Estimates for ideal, clean interfaces

ML-predicted r²SCAN+rVV10 predicts that zinc(0001) in contact with ruthenium dioxide (110) (rutile structure) (remark: this method has passed no lab check, and failed one on pairs that react) has a work of separation W_sep of 1.6 J m-2. ML-predicted r²SCAN+rVV10 predicts that P63/mmc WS2(0001) on Fm-3m CsF(100) has a work of separation W_sep of 0.27 J m-2. ML-predicted r²SCAN+rVV10 gives the titanium monoboride (001)/magnesium diboride (10-10) interface a work of separation W_sep of 5.92 J m-2. ML-predicted r²SCAN+rVV10 gives the CoPt(001)/lithium(100) interface a work of separation W_sep of 3.26 J m-2. ML-predicted r²SCAN+rVV10 predicts that Imm2 Cu2GeTe3(121) on P63/mmc Nb2GaC(0001) has a work of separation W_sep of 3.08 J m-2. ML-predicted r²SCAN+rVV10 predicts that the AuSn(0001)/thorium mononitride (100) interface has a work of separation W_sep of 2.29 J m-2. ML-predicted r²SCAN+rVV10 gives the rhodium silicide (100)/niobium phosphide (001) interface a work of separation W_sep of 4.41 J m-2. ML-predicted r²SCAN+rVV10 gives the cobalt aluminide (100)/KGa3(112) interface (remark: this method failed a lab check: work of separation) a work of separation W_sep of 3.44 J m-2. ML-predicted r²SCAN+rVV10 gives Pm-3m BaMoO3(100) on Fdd2 Sr3As4(110) (remark: this method failed a lab check: work of separation) a work of separation W_sep of 1.44 J m-2. ML-predicted r²SCAN+rVV10 gives P63/mmc Hf3Al3C5(0001) on R-3c CaCO3(0001) (remark: this method failed a lab check: work of separation) a work of separation W_sep of 1.45 J m-2. ML-predicted r²SCAN+rVV10 gives the Rb2CaH4(001)/Ag2BaGeS4(001) interface a work of separation W_sep of 0.36 J m-2. ML-predicted r²SCAN+rVV10 gives the LaMg(110)/holmium(10-10) interface a work of separation W_sep of 1.85 J m-2. ML-predicted r²SCAN+rVV10 predicts that the PrPt2(100)/AuZn(111) interface has a work of separation W_sep of 2.84 J m-2. ML-predicted r²SCAN+rVV10 predicts that the YIr2(111)/tin(110) interface has a work of separation W_sep of 2.89 J m-2. ML-predicted r²SCAN+rVV10 predicts that R-3m HgIn(01-12) on P-421m BaS3(001) (remark: this method failed a lab check: work of separation) has a work of separation W_sep of 0.5 J m-2. ML-predicted r²SCAN+rVV10 gives the TiRu(100)/potassium hexachloropalladate(IV) (100) interface (remark: this method failed a lab check: work of separation) a work of separation W_sep of 1.19 J m-2. ML-predicted r²SCAN+rVV10 predicts that the ScPt(110)/SrPd5(0001) interface has a work of separation W_sep of 3.71 J m-2. ML-predicted r²SCAN+rVV10 gives the Ti5Te4(110)/gallium(II) sulfide (0001) interface (remark: this method failed a lab check: work of separation) a work of separation W_sep of 0.28 J m-2. ML-predicted r²SCAN+rVV10 predicts that Pm-3m RuAl(110) on I-42d AgAlTe2(101) (remark: this method failed a lab check: work of separation) has a work of separation W_sep of 1.69 J m-2. ML-predicted r²SCAN+rVV10 predicts that the RbNdSe2(10-14)/disilicon dinitride oxide (010) interface has a work of separation W_sep of 1.61 J m-2. ML-predicted r²SCAN+rVV10 gives the CuAu(001)/Nb2B3(111) interface a work of separation W_sep of 3.46 J m-2. ML-predicted r²SCAN+rVV10 predicts that platinum(001) in contact with gallium nitride (11−20) (wurtzite structure) (remark: this method failed its lab check) has a work of separation W_sep of 2.56 J m-2. ML-predicted r²SCAN+rVV10 gives the cadmium fluoride (111)/BaPdS2(010) interface a work of separation W_sep of 0.68 J m-2. ML-predicted r²SCAN+rVV10 predicts that the chrome carbide (001)/Zr3Te(100) interface has a work of separation W_sep of 3.69 J m-2. ML-predicted r²SCAN+rVV10 predicts that the AlB2-type yttrium disilicide (10-11)/manganese telluride (0001) interface (remark: this method failed a lab check: work of separation) has a work of separation W_sep of 0.63 J m-2. ML-predicted r²SCAN+rVV10 predicts that the zinc germanium phosphide (110)/cesium tellurium chloride (110) interface has a work of separation W_sep of 0.35 J m-2. ML-predicted r²SCAN+rVV10 gives the ScNi2(111)/Sb2Te(0001) interface a work of separation W_sep of 2.12 J m-2. ML-predicted r²SCAN+rVV10 gives the Nb2B3(010)/thallium indium ditelluride (110) interface (remark: this method failed a lab check: work of separation) a work of separation W_sep of 2.23 J m-2. ML-predicted r²SCAN+rVV10 predicts that I4/m Zr5Te4(110) on Cmcm YGe3(010) has a work of separation W_sep of 1.4 J m-2. ML-predicted r²SCAN+rVV10 predicts that the LiTl(110)/zinc aluminate (110) interface (remark: this method failed a lab check: work of separation) has a work of separation W_sep of 1.2 J m-2. ML-predicted r²SCAN+rVV10 gives Fm-3m LaBi(100) on I-42m Zr3GeO8(101) (remark: this method failed a lab check: work of separation) a work of separation W_sep of 1.76 J m-2. ML-predicted r²SCAN+rVV10 gives the PdGa(111)/gold(111) interface a work of separation W_sep of 2.41 J m-2.